A fitted model's guesses:

According to ML-r²SCAN, a MoTl gate on a-Al2O3 (remark: a learned potential made the glass) has an ideal work of separation with unrelaxed surfaces of 0.43 J m⁻².
According to ML-r²SCAN, a crystalline WYN2 gate on a-ZrO2 (remark: a learned potential made the glass) has an ideal work of separation with unrelaxed surfaces of 2.63 J m⁻².
At the ML-r²SCAN level, crystalline Re on amorphous HfO2 with 4.5 O/nm² between them (remark: a learned potential made the glass) shows an ideal work of separation with unrelaxed surfaces of 2.01 J m⁻².
According to ML-r²SCAN, a crystalline Rh3Ru gate on a-ZrO2 (remark: a learned potential made the glass) has an ideal work of separation with unrelaxed surfaces of 1.48 J m⁻².
According to ML-r²SCAN, Bi3Rh on amorphous SiO2 (remark: a learned potential made the glass) has an ideal work of separation with unrelaxed surfaces of 0.04 J m⁻².
According to ML-r²SCAN, a crystalline WZrC2 gate on a-HfO2 (remark: a learned potential made the glass) has an ideal work of separation with unrelaxed surfaces of 1.85 J m⁻².
According to ML-r²SCAN, Ti3Ir on amorphous Al2O3 (remark: a learned potential made the glass) has an ideal work of separation with unrelaxed surfaces of 3.50 J m⁻².
At the ML-r²SCAN level, a PtTa gate on a-HfO2 (remark: a learned potential made the glass) shows an ideal work of separation with unrelaxed surfaces of 3.10 J m⁻².
According to ML-r²SCAN, a crystalline Ta3NbN4 gate on a-HfO2 (remark: a learned potential made the glass) has an ideal work of separation with unrelaxed surfaces of 1.40 J m⁻².
According to ML-r²SCAN, a crystalline Zr3Mo gate on a-HfO2, interfacial oxygen 7 nm⁻² (remark: a learned potential made the glass) has an ideal work of separation with unrelaxed surfaces of 3.17 J m⁻².
According to ML-r²SCAN, a Pt3Ga gate on a-HfSiO4, interfacial oxygen 2 nm⁻² (remark: a learned potential made the glass) has an ideal work of separation with unrelaxed surfaces of 1.19 J m⁻².
At the ML-r²SCAN level, crystalline TaC on amorphous Al2O3 (remark: a learned potential made the glass) shows an ideal work of separation with unrelaxed surfaces of 1.45 J m⁻².
At the ML-r²SCAN level, V3Sc on amorphous HfO2 (remark: a learned potential made the glass) shows an ideal work of separation with unrelaxed surfaces of 3.93 J m⁻².
According to ML-r²SCAN, a largely disordered Zr3Zn gate on a-ZrO2, interfacial oxygen 7 nm⁻² (remark: a learned potential made the glass) has an ideal work of separation with unrelaxed surfaces of 3.52 J m⁻².
At the ML-r²SCAN level, a crystalline Al3ScC4 gate on a-Al2O3 (remark: a learned potential made the glass) shows an ideal work of separation with unrelaxed surfaces of 2.70 J m⁻².
According to ML-r²SCAN, SbTa on amorphous Al2O3 with 4.5 O/nm² between them (remark: a learned potential made the glass) has an ideal work of separation with unrelaxed surfaces of 1.60 J m⁻².
According to ML-r²SCAN, TiSc on amorphous SiO2 (remark: a learned potential made the glass) has an ideal work of separation with unrelaxed surfaces of 3.73 J m⁻².
At the ML-r²SCAN level, a largely disordered Pt3Sr gate on a-ZrO2, interfacial oxygen 2 nm⁻² (remark: a learned potential made the glass) shows an ideal work of separation with unrelaxed surfaces of 2.90 J m⁻².
At the ML-r²SCAN level, a Pb3Ti gate on a-SiO2 (remark: a learned potential made the glass) shows an ideal work of separation with unrelaxed surfaces of 0.06 J m⁻².
According to ML-r²SCAN, crystalline Pd3Ag on amorphous Al2O3 with 4.5 O/nm² between them (remark: a learned potential made the glass) has an ideal work of separation with unrelaxed surfaces of 1.73 J m⁻².
At the ML-r²SCAN level, an Ag3Ta gate on a-Al2O3 (remark: a learned potential made the glass) shows an ideal work of separation with unrelaxed surfaces of 0.67 J m⁻².
At the ML-r²SCAN level, a CdGa gate on a-SiO2 (remark: a learned potential made the glass) shows an ideal work of separation with unrelaxed surfaces of 0.13 J m⁻².
At the ML-r²SCAN level, an IrPd gate on a-Al2O3 (remark: a learned potential made the glass) shows an ideal work of separation with unrelaxed surfaces of 1.06 J m⁻².
According to ML-r²SCAN, a crystalline Nb3Ru gate on a-ZrO2 (remark: a learned potential made the glass) has an ideal work of separation with unrelaxed surfaces of 3.33 J m⁻².